Machine-learning estimates for possibly hypothetical materials (not calculations)

Task: estimate the ML-r2SCAN result for AlMgCuTe3 in P2221.
Answer: absolute value of the hydrostatic piezoelectric charge coefficient 0.05 pC/N

Q: What does ML-r2SCAN+rVV10 and HSE06 give for Gd5LaO9 in P1?
A: The absolute value of the hydrostatic piezoelectric charge coefficient is 0.58 pC/N.

Task: estimate the ML-r2SCAN result for Cs3SI in R3.
Answer: absolute value of the hydrostatic piezoelectric charge coefficient 3.10 pC/N

Task: estimate the ML-r2SCAN+rVV10 and r2SCAN result for NbAg3Te4 in P-43m.
Answer: absolute value of the hydrostatic piezoelectric charge coefficient 0.00 pC/N

Task: estimate the ML-r2SCAN result for NaZn2GaO4 in I-42m.
Answer: absolute value of the hydrostatic piezoelectric charge coefficient 0.00 pC/N

Q: What does ML-r2SCAN give for Cs2SnCa in Pna21?
A: The absolute value of the hydrostatic piezoelectric charge coefficient is 1.29 pC/N.

Task: estimate the ML-r2SCAN+rVV10 and r2SCAN result for MgCdTeS in Imm2.
Answer: absolute value of the hydrostatic piezoelectric charge coefficient 0.42 pC/N

Q: What does ML-r2SCAN+rVV10 and r2SCAN give for AgGaGeSe4 in I-4?
A: The absolute value of the hydrostatic piezoelectric charge coefficient is 0.00 pC/N.

Q: What does ML-r2SCAN give for Ni4Zr3Sb2As2 in I-42m?
A: The absolute value of the hydrostatic piezoelectric charge coefficient is 0.03 pC/N.

Q: What does ML-r2SCAN give for langasite-type Ga2Ba3Ge4O14?
A: The absolute value of the hydrostatic piezoelectric charge coefficient is 0.00 pC/N.

Q: What does ML-r2SCAN+rVV10 and r2SCAN give for SrB2Se4 in Cc?
A: The absolute value of the hydrostatic piezoelectric charge coefficient is 8.80 pC/N.

Task: estimate the ML-r2SCAN+U+rVV10 and HSE06 result for Mo2SF8 in P1.
Answer: absolute value of the hydrostatic piezoelectric charge coefficient 5.57 pC/N

Q: What does ML-r2SCAN+rVV10 and r2SCAN give for InBeHgAgTe4 in I-4?
A: The absolute value of the hydrostatic piezoelectric charge coefficient is 0.00 pC/N.

Q: What does ML-r2SCAN+U and HSE06 give for NiZnCaF6 in P42nm?
A: The absolute value of the hydrostatic piezoelectric charge coefficient is 0.23 pC/N.

Q: What does ML-r2SCAN+rVV10 and r2SCAN give for Na6Cu2AgP3 in Cmm2?
A: The absolute value of the hydrostatic piezoelectric charge coefficient is 0.74 pC/N.

Task: estimate the ML-r2SCAN+rVV10 and r2SCAN result for TbCsGeS4 in P21.
Answer: absolute value of the hydrostatic piezoelectric charge coefficient 1.27 pC/N

Q: What does ML-r2SCAN give for tetragonal zinc diphosphide?
A: The absolute value of the hydrostatic piezoelectric charge coefficient is 0.02 pC/N.

Q: What does ML-r2SCAN give for CdCu2SiSe2S2 in C2?
A: The absolute value of the hydrostatic piezoelectric charge coefficient is 0.36 pC/N.

Q: What does ML-r2SCAN+rVV10 and r2SCAN give for Ag2CdSnS4 in I-42m?
A: The absolute value of the hydrostatic piezoelectric charge coefficient is 0.00 pC/N.

Task: estimate the ML-r2SCAN+rVV10 and r2SCAN result for GaPO3Te in P1.
Answer: absolute value of the hydrostatic piezoelectric charge coefficient 7.31 pC/N

Q: What does ML-r2SCAN give for H3V5O14 in P31m?
A: The absolute value of the hydrostatic piezoelectric charge coefficient is 13.16 pC/N.

Task: estimate the ML-r2SCAN+rVV10 and r2SCAN result for InZnSbTe in R3m.
Answer: absolute value of the hydrostatic piezoelectric charge coefficient 0.46 pC/N

Q: What does ML-r2SCAN+rVV10 and r2SCAN give for In3AsSe2S in Pmn21?
A: The absolute value of the hydrostatic piezoelectric charge coefficient is 1.43 pC/N.

Q: What does ML-r2SCAN give for Hf3Be3Cd4O12Se in P-43n?
A: The absolute value of the hydrostatic piezoelectric charge coefficient is 0.00 pC/N.